Estimates for ideal, clean interfaces

surrogate r2SCAN+rVV10 gives the Rh₂O₃(100)/MgS(100) interface an interfacial work of separation of 2.56 J m⁻².